Estimates, from a fitted model

Columns: ML-estimated bulk modulus [GPa]; ML-estimated highest phonon frequency [cm-1]
AsMoOF₉ | 12.0 1056
Ir₀.₇₇Ru₀.₂₃ [No. 225] | 335 198
LaCr | 46.3 197
Ti₃Si₀.₈₁Ge₀.₁₉C₂ | 180 677
Al0.85In0.15N | 187 803
Rb4PbCl6 | 14.1 189
As₃N | 40.7 645
YO₄ | 96 1079
RbCe₂S₄ | 43.2 321
NiZrBr₆ | 13.6 280
SnNi₀.₁₂Ag₂.₈₈ | 89 167
SnN₂O₇ | 22.6 1585
K₁.₉Li₀.₁O | 31.9 311
Ta₆SiAlC₄ | 244 712
ZnFe2Br2O3 | 45.2 674
La₁.₈₈Sm₀.₁₂O₃ | 117 536